Machine-learning estimates, not calculations

1. NiGe(101)/Tb(10-10) interface: ML-estimated r²SCAN+rVV10 work of separation 3.39 J/m²